Surrogate-model predictions

1. TaN (space group P-6m2), rhenium hopping via vacancies, WC-type, on N's site, paired with a vacancy of N: ML-predicted r2SCAN migration barrier 4.89 eV
2. SnO, Ag_int with charge +2, tetragonal: surrogate r2SCAN migration barrier 0.58 eV
3. CaF2 (space group Fm-3m), +1 state of Au in interstitial configuration, fluorite-type: ML-estimated HSE06 rate-limiting migration barrier 1.26 eV
4. Ga2O3, In on interstitial sites [+1], β-phase: estimated r2SCAN migration energy 0.86 eV